Estimated by a model fitted to DFT

{"formula": "TiC(100) grown on YNi2(100)", "xc": "ML-r²SCAN+rVV10", "work of separation [J/m2]": 3.1}
{"formula": "YGe3(010) grown on cubic ZnS(110)", "xc": "ML-r²SCAN+rVV10", "remark": "this method failed a lab check: work of separation", "work of separation [J/m2]": 1.3}
{"formula": "SnO2(100) grown on Na2PtO2(010)", "xc": "ML-r²SCAN+rVV10", "work of separation [J/m2]": 1.1}
{"formula": "Fm-3m Ni(111) on Fm-3m ScB12(111)", "xc": "ML-r²SCAN+rVV10", "work of separation [J/m2]": 5.5}
{"formula": "Cu3Au(111) grown on PtIn2(110)", "xc": "ML-r²SCAN+rVV10", "work of separation [J/m2]": 2.3}
{"formula": "Ni3Sn4(001) grown on TiB(001)", "xc": "ML-r²SCAN+rVV10", "work of separation [J/m2]": 3.4}
{"formula": "Pnma HfSi(210) on Pnnm InS(010)", "xc": "ML-r²SCAN+rVV10", "remark": "this method failed a lab check: work of separation", "work of separation [J/m2]": 1.6}
{"formula": "Pm-3m NdCd(111) on Pm-3m LaZn(110)", "xc": "ML-r²SCAN+rVV10", "work of separation [J/m2]": 1.9}
{"formula": "Fm-3m CaF2(110) on I4/mmm Ca4As2O(001)", "xc": "ML-r²SCAN+rVV10", "work of separation [J/m2]": 0.6}
{"formula": "MoB(001) grown on Ti5Al2C3(0001)", "xc": "ML-r²SCAN+rVV10", "work of separation [J/m2]": 5.2}
{"formula": "Pnnm Pd2B(101) on P63/mmc V2AlC(0001)", "xc": "ML-r²SCAN+rVV10", "work of separation [J/m2]": 4.7}
{"formula": "Ti3AlN(110) grown on NiAl(110)", "xc": "ML-r²SCAN+rVV10", "work of separation [J/m2]": 3.9}
{"formula": "BaZrO3(110) grown on rhombohedral BaTiO3(11-20)", "xc": "ML-r²SCAN+rVV10", "work of separation [J/m2]": 3}
{"formula": "Ta2B(001) grown on V(100)", "xc": "ML-r²SCAN+rVV10", "work of separation [J/m2]": 5.2}
{"formula": "Fm-3m Pd(100) on Fm-3m HgF2(100)", "xc": "ML-r²SCAN+rVV10", "remark": "this method failed a lab check: work of separation", "work of separation [J/m2]": 2}
{"formula": "AlGaAs2(100) [zincblende (110)] grown on Sb2Se3(100)", "xc": "ML-r²SCAN+rVV10", "work of separation [J/m2]": 0.5}
{"formula": "AuSn(0001) grown on TiAl3(101)", "xc": "ML-r²SCAN+rVV10", "work of separation [J/m2]": 3}
{"formula": "NbSb2(001) grown on Nb3Te(100)", "xc": "ML-r²SCAN+rVV10", "work of separation [J/m2]": 3.4}
{"formula": "Pr(0001) grown on tetragonal GeO2(100)", "xc": "ML-r²SCAN+rVV10", "remark": "this method failed a lab check: work of separation", "work of separation [J/m2]": 3.1}
{"formula": "Pd(111) bonded to Nb2C(01−12) (anti-CdI2 structure)", "xc": "ML-r²SCAN+rVV10", "remark": "this method has passed no lab check, and failed one on pairs that react", "work of separation [J/m2]": 4.1}
{"formula": "Pnma TiSi(210) on I41/amd MoB(001)", "xc": "ML-r²SCAN+rVV10", "work of separation [J/m2]": 3.7}
{"formula": "LaCuOS(102) grown on Bi2Al4O9(010)", "xc": "ML-r²SCAN+rVV10", "work of separation [J/m2]": 0.4}
{"formula": "TaAs(001) grown on SrNbO3(010)", "xc": "ML-r²SCAN+rVV10", "work of separation [J/m2]": 1.1}
{"formula": "P63/mmc NiAs(10-11) on P6/mmm NbB2(0001)", "xc": "ML-r²SCAN+rVV10", "work of separation [J/m2]": 4.3}
{"formula": "YH2(110) grown on Cu3Au(100)", "xc": "ML-r²SCAN+rVV10", "work of separation [J/m2]": 2}
{"formula": "Tc(0001) grown on RuGe(100)", "xc": "ML-r²SCAN+rVV10", "remark": "this method failed a lab check: work of separation", "work of separation [J/m2]": 3.9}
{"formula": "rhombohedral MoS2(0001) grown on Zn2SnO4(010) [spinel (110)]", "xc": "ML-r²SCAN+rVV10", "work of separation [J/m2]": 0.5}
{"formula": "CaTe(100) grown on AgScO2(01-12)", "xc": "ML-r²SCAN+rVV10", "work of separation [J/m2]": 0.7}
{"formula": "hexagonal Co(0001) grown on CaBr2(010)", "xc": "ML-r²SCAN+rVV10", "remark": "this method failed a lab check: work of separation", "work of separation [J/m2]": 0.7}
{"formula": "BaMg2Bi2(10-11) grown on RuAl2(111)", "xc": "ML-r²SCAN+rVV10", "work of separation [J/m2]": 1.4}
{"formula": "Ir(111) grown on Ba2PCl(0001)", "xc": "ML-r²SCAN+rVV10", "remark": "this method failed a lab check: work of separation", "work of separation [J/m2]": 0.9}
{"formula": "Fm-3m TbTe(100) on Pm-3m TmAu(100)", "xc": "ML-r²SCAN+rVV10", "work of separation [J/m2]": 1.5}